Machine-learning estimates, not calculations

With ML-r²SCAN+rVV10, we obtain for P42/mnm RuO2(110) on Cmcm CaAg(010) a work of separation of 2.98 J/m².
With ML-r²SCAN+rVV10, we obtain for the rutile RuO2(101)/cubic LiZn(111) interface a work of separation of 2.2 J/m².
With ML-r²SCAN+rVV10, we obtain for Fm-3m TiN(100) on R-3m KPrTe2(10-14) (remark: this method failed a lab check: work of separation) a work of separation of 0.55 J/m².
With ML-r²SCAN+rVV10, we obtain for Pm-3m RbAu(110) on Pm-3m PbTiO3(100) a work of separation of 0.75 J/m².
With ML-r²SCAN+rVV10, we obtain for I4/mcm Ta5Si3(101) on C2/c Ta6S(001) a work of separation of 4.8 J/m².
Calculations on Ni(111) on InTaO4(010) (wolframite structure) with ML-r²SCAN+rVV10 (remark: this method failed a lab check: a work of adhesion's change between two substrates) yield a work of separation of 1.75 J/m².
With ML-r²SCAN+rVV10, we obtain for Fm-3m Pt(110) on Fm-3m LiF(100) (remark: this method failed a lab check: work of separation) a work of separation of 0.45 J/m².
With ML-r²SCAN+rVV10, we obtain for the cubic TiRu(110)/orthorhombic V3B4(001) interface a work of separation of 4.96 J/m².
With ML-r²SCAN+rVV10, we obtain for Fd-3m LaNi2(110) on Pm-3n W(110) a work of separation of 4.23 J/m².
With ML-r²SCAN+rVV10, we obtain for the cubic NdSe(100)/cubic TiC(100) interface a work of separation of 1.59 J/m².
Calculations on the orthorhombic W2C(101)/hexagonal ScB2(10-11) interface with ML-r²SCAN+rVV10 yield a work of separation of 4.21 J/m².
With ML-r²SCAN+rVV10, we obtain for the cubic AuZn(111)/cubic Co2MnGa(110) interface a work of separation of 2.68 J/m².
With ML-r²SCAN+rVV10, we obtain for the orthorhombic Pb2OClF(010)/cubic LiCl(100) interface a work of separation of 0.2 J/m².
With ML-r²SCAN+rVV10, we obtain for the cubic V3Sn(110)/cubic MgTe2(100) interface (remark: this method failed a lab check: work of separation) a work of separation of 3.12 J/m².
With ML-r²SCAN+rVV10, we obtain for Hf(0001) on CaO(110) (rock salt structure) (remark: this method failed a lab check: a work of adhesion's change between two substrates) a work of separation of 2.14 J/m².
With ML-r²SCAN+rVV10, we obtain for the cubic YSe(100)/cubic C(111) interface (remark: this method failed a lab check: work of separation) a work of separation of 3.28 J/m².